Formula & Symmetry & System & Functional & Migration barrier [eV] \\
\hline
Ga2ZrBa & P21/c & Ba_i migration, path: the easiest & ML-r2SCAN on a learned potential's paths & 0.43 \\
Co2Ca2SiC & Immm & cobalt vacancy hopping, path: the easiest & ML-r2SCAN on a learned potential's paths & 1.64 \\
ZrMgO3 & Pnma & magnesium vacancy hopping, ion charge: 2, path: the easiest & ML-HSE06 on a learned potential's paths & 2.31 \\
HgZn3S3O & P321 & zinc vacancy hopping, ion charge: 2, path: the easiest & ML-r2SCAN on a learned potential's paths & 0.87 \\
TlAs5S6 & P21/m & S_i migration, path: the easiest & ML-r2SCAN+rVV10 on a learned potential's paths & 0.65 \\
Al3AgAs2Se2 & P-4m2 & silver vacancy hopping, ion charge: 1, path: the easiest & ML-r2SCAN+rVV10 on a learned potential's paths & 0.46 \\
Ca5As3O12Cl & P63/m & Cl_i migration, ion charge: -1, path: the easiest & ML-r2SCAN on a learned potential's paths & 0.27 \\
GaMo & Cmcm & Ga_i migration, path: the easiest & ML-r2SCAN on a learned potential's paths & 0.48 \\